Neither calculated nor measured, every value below is a machine-learned model's estimate of what the named method would find. Some random noise has been added.

We consider the RuAl(110)/W-ended tungsten carbide-type WC(0001) junction incorporating 3.4e14 atoms/cm² of Cl (remark: not checked against measurements), for which the estimated r2SCAN separation energy per unit area (after relaxation, impurity kept on the side that minimizes the energy) is 1.0 J/m².
With exchange and correlation described by estimated r2SCAN, the segregation energy per atom (most stable interface position minus a position inside the semiconductor) for a single N atom replacing Si at the interface that Si(001) forms with TaRh3 (remark: an idealized interface) is about -3.1 eV.
[estimated HSE06] The defect binding energy (pair and separate parts all uncharged, positive means bound) for one Cr atom in place of a host Ti atom immediately neighbouring the Si-on-O substitution in anatase TiO2 is 0.06 eV.
In this work, the segregation energy for one Al atom in an interstitial position at the interface of K on Si(001) (remark: an idealized interface) at the estimated r2SCAN level is -1.77 eV.
At the estimated HSE06 level, the pair stabilization energy (energy saved by combining two neutral defects into a neutral complex) for the nearest-neighbour pair of one Au atom in place of a host Sn atom and the Pd-on-Sn substitution in SnO2 is 0.5 eV.
What does estimated HSE06 give for the pair binding energy of a single Mn adatom with a single F atom replacing Mo as its nearest neighbour in monolayer MoTe2 (remark: all defects neutral)? 2.3 eV.
The estimated HSE06 total cluster binding energy for the vacancy-centred N2C2V cluster in Si (Fd-3m) (remark: all defects neutral) is about 6.37 eV.
Our estimated HSE06 estimate of the neutral complex binding energy for N at a site normally held by Si and one Pd atom in place of a host Si atom in adjacent positions in the Si (Fd-3m) lattice is 2.08 eV.
Here the interface segregation energy (lowest-energy interface site minus semiconductor bulk site) for the Li/Ge(111) heterointerface hosting the W_i defect (remark: an idealized interface) is given by estimated r2SCAN as -2.4 eV.
System: HfZrO4 with interstitial Zr sitting right next to P occupying one O site; functional: estimated HSE06; neutral complex binding energy: about 3.8 eV.
Turning to the BaGe/Si(111) interface with an interstitial Al atom (remark: an idealized interface), the estimated r2SCAN interfacial segregation energy amounts to -1.4 eV.
The estimated HSE06 result for the neutral binding energy (referenced to the two isolated neutral defects, positive if pairing is favoured) of Bi at a site normally held by W paired with an extra N atom between lattice sites at nearest-neighbour distance in bulk 2H-WSe2 is 0.6 eV.
Modelling the nearest-neighbour pair of a single Ag atom replacing Zr and Mo on the Zr sublattice in monoclinic ZrO2 with estimated HSE06, one finds that the pair binding strength (energy by which the neutral pair lies below its separate neutral constituents) is 1.99 eV.
The estimated HSE06 defect-pair binding energy for Al2O3 (C2/m) with a single Al vacancy sitting right next to a single Sn atom replacing Al (remark: all defects neutral) is 5.8 eV.
For reference, the estimated HSE06 defect-pair binding energy for the nearest-neighbour configuration of an interstitial Zn atom and one Se atom in place of a host Te atom in zinc-blende CdTe (remark: all defects neutral) is 0.26 eV.
